Machine-learning estimates, not calculations

ML-predicted r2SCAN+rVV10 run on I4/mmm SnF4(001) on Pnma GdGaO3(001) finished: work of separation = 1.62 J/m²
ML-predicted r2SCAN+rVV10 run on hexagonal Tc (101̄1)/monoclinic Ta₂Te₃ (201̄) interface finished: work of separation = 1.63 J/m²
ML-predicted r2SCAN+rVV10 run on tetragonal TiAlN₂ (001) [rock salt (100)]/hexagonal VB₂ (101̄2) interface finished: work of separation = 4.16 J/m²
ML-predicted r2SCAN+rVV10 run on wurtzite-stannite Cu₂MgSiSe₄ (110)/tetragonal ZrO₂ (101) interface finished: work of separation = 0.54 J/m²
ML-predicted r2SCAN+rVV10 run on tetragonal NbTe₄ (100)/trigonal Co₂AlSi₂ (112̄0) interface finished: work of separation = 1.05 J/m²
ML-predicted r2SCAN+rVV10 run on tetragonal CoPt (101)/trigonal SrMg₂As₂ (101̄1) interface (remark: this method failed a lab check: work of separation) finished: work of separation = 1.42 J/m²
ML-predicted r2SCAN+rVV10 run on R-3m RbErS2(0001) on Fm-3m Rb2O(111) finished: work of separation = 0.59 J/m²
ML-predicted r2SCAN+rVV10 run on Fm-3m Pt(110) on Pmn21 Ag3PS4(010) (remark: this method failed a lab check: work of separation) finished: work of separation = 1.82 J/m²
ML-predicted r2SCAN+rVV10 run on orthorhombic Co₂Si (100)/cubic AuZn (100) interface finished: work of separation = 3.7 J/m²
ML-predicted r2SCAN+rVV10 run on trigonal Li₂ZrF₆ (101̄0)/rock-salt SrPo (100) interface finished: work of separation = 0.47 J/m²
ML-predicted r2SCAN+rVV10 run on perovskite YScO₃ (100)/monoclinic Cu₂SiSe₃ (010) interface finished: work of separation = 1.35 J/m²
ML-predicted r2SCAN+rVV10 run on hexagonal CuScO₂ (112̄0)/CsCl-type TlCl (110) interface finished: work of separation = 0.97 J/m²
ML-predicted r2SCAN+rVV10 run on cubic SrTiO₃ (110)/cubic GaAs (100) interface finished: work of separation = 0.76 J/m²
ML-predicted r2SCAN+rVV10 run on tetragonal Zr₅Te₄ (110)/orthorhombic CaAg (111) interface finished: work of separation = 1.03 J/m²
ML-predicted r2SCAN+rVV10 run on Re (0001)/Ta-terminated tungsten carbide-type TaN (0001) (remark: this method has passed no lab check, and failed one on pairs that react) finished: work of separation = 6.22 J/m²
ML-predicted r2SCAN+rVV10 run on orthorhombic TiSi (110)/cubic TaC (100) interface finished: work of separation = 1.75 J/m²
ML-predicted r2SCAN+rVV10 run on tetragonal RbN₃ (001)/cubic NaBr (100) interface finished: work of separation = 0.16 J/m²
ML-predicted r2SCAN+rVV10 run on AlB2-type ThNi₂ (101̄0)/hexagonal NbN (101̄0) interface finished: work of separation = 3.24 J/m²
ML-predicted r2SCAN+rVV10 run on L12 CuAu₃ (100)/hexagonal Ti₂GaC (0001) interface finished: work of separation = 4.29 J/m²
ML-predicted r2SCAN+rVV10 run on orthorhombic Ba₂ZnAs₂ (010)/orthorhombic Ca₃SiO (001) interface finished: work of separation = 0.8 J/m²
ML-predicted r2SCAN+rVV10 run on cubic ZrRu (110)/tetragonal Ta₂Si (211) interface finished: work of separation = 4.23 J/m²
ML-predicted r2SCAN+rVV10 run on TaN (112̄0) (P6̄m2)/tetragonal AgGaSe₂ (103) interface (remark: this method failed a lab check: work of separation) finished: work of separation = 1.93 J/m²
ML-predicted r2SCAN+rVV10 run on cubic YPt₃ (111)/fcc Ag (111) interface finished: work of separation = 2.74 J/m²
ML-predicted r2SCAN+rVV10 run on Al (001)/Ti₂N (110) (remark: this method has passed no lab check, and failed one on pairs that react) finished: work of separation = 3.15 J/m²
ML-predicted r2SCAN+rVV10 run on Pm-3m YZn(100) on P6/mmm SrAg5(10-10) finished: work of separation = 2.49 J/m²
ML-predicted r2SCAN+rVV10 run on Pt (001)/MoO₂ (100) (remark: this method has passed no lab check, and failed one on pairs that react) finished: work of separation = 2.03 J/m²
ML-predicted r2SCAN+rVV10 run on tetragonal ZrH₂ (101)/C15 ZrW₂ (111) interface finished: work of separation = 3.33 J/m²
ML-predicted r2SCAN+rVV10 run on cubic YIr₂ (111)/cubic HfW₂ (111) interface finished: work of separation = 6.45 J/m²
ML-predicted r2SCAN+rVV10 run on P-3m1 SrMg2N2(0001) on P63mc CdBr2(0001) [4H polytype] finished: work of separation = 0.31 J/m²
ML-predicted r2SCAN+rVV10 run on fcc Cu (100)/L10 NbIr (110) interface finished: work of separation = 4.08 J/m²
ML-predicted r2SCAN+rVV10 run on hexagonal MnTe (101̄0)/tetragonal PrOBr (001) interface finished: work of separation = 0.23 J/m²
ML-predicted r2SCAN+rVV10 run on rock-salt ErAs (100)/bcc Na (110) interface finished: work of separation = 0.71 J/m²